Wherever a method is named below, the value is a machine-learned estimate of what it would give, not a calculation or measurement. Some random noise has been added.

For the work of adhesion (energy per area to part the interface into relaxed surfaces, leaving the impurity where the energy is lower) of the In(101)/Al-ended 211 MAX-type Ta2AlC(0001) interface with C at 7.2 atoms per nm² (remark: not checked against measurements), ML-r2SCAN yields about 0.7 J/m².
With the ML-r2SCAN functional, the interfacial segregation energy for Hf at an interstitial site in the interfacial region of ErSb (rock salt)/Si(110) (remark: an idealized interface) works out to -2.4 eV.
According to ML-HSE06, the binding energy for the 1NN complex of the Ti_i defect with Se substituting for P in GaP (remark: all defects neutral) equals 0.0 eV.
This section concerns the Au(001)/V-ended aluminium diboride-type VB2(0001) interface with 6.5 atoms/nm² of Al (remark: this method has passed no lab check, and failed one on pairs that react), whose relaxed adhesion energy (work per area to split the interface, minimized over which surface keeps the impurity) in ML-r2SCAN+rVV10 is 3.7 J/m².
What does ML-r2SCAN give for the segregation energy (energy change on moving the dopant from inside the semiconductor to its most stable interface site) of one H atom in an interstitial position at the interface between TiGe2 (C54) and Ge(111) (remark: an idealized interface)? -1.0 eV.
The value we adopt for the ML-r2SCAN dopant segregation energy (positive if the dopant prefers the semiconductor interior to every interface site) of the YSn3/SiGe(001) interface with the Pt_i defect (remark: an idealized interface) is -3.00 eV.
ML-r2SCAN | an interface holding S at a dose of 1.1e15 cm^-2 between Cu(111) and rock salt-type CaO(001) (remark: not checked against measurements) | relaxed film-substrate work of separation | 0.5 J/m²
Note on Zn substituting for Si at the SiGe(110) face beneath a layer of CoSi (remark: an idealized interface): energy of segregation (dopant at the optimal interface site minus dopant in the semiconductor) with ML-r2SCAN is -0.81 eV.
For a single ZnBe2V defect in Ge (Fd-3m) (remark: all defects neutral), the total cluster binding energy expected from ML-HSE06 is about 2.08 eV.
For germanium containing interstitial Ru and a single Nb atom replacing Ge as nearest neighbours, the ML-HSE06 neutral-pair binding energy is 2.0 eV.
Estimated pair stabilization energy (energy saved by combining two neutral defects into a neutral complex) for P at a site normally held by O immediately neighbouring a single Al interstitial in bixbyite Sc2O3 (ML-HSE06): 4.06 eV.
The entry for SiGe, ordered as zinc blende (the real alloy is random) containing the Ru_i defect and S on the Si sublattice as nearest neighbours records the ML-HSE06 neutral-pair binding energy as 1.1 eV.
For the binding energy of the added interstitial of the complex formed when the Ta_i defect joins a cluster of three Sb substituted next to a vacancy in silicon (remark: all defects neutral), ML-HSE06 yields 1.7 eV.
Next is the Bi(0001)/Al2O3(0001) (corundum structure) boundary decorated with H impurities at 8.8e14 cm⁻² (remark: this method failed a lab check: a work of adhesion's change between two substrates), where ML-r2SCAN+rVV10 puts the relaxed work of separation (impurity left on the energetically preferred surface) at about 0.2 J/m².
ML-r2SCAN | an interface between VRh and Si(001) containing the Cl_i defect (remark: an idealized interface) | interface segregation energy | -2.6 eV
Here the defect-pair binding energy (all species neutral, positive for attraction) for the Hf-on-Si substitution directly beside Na on the Si sublattice in Si is given by ML-HSE06 as 2.5 eV.
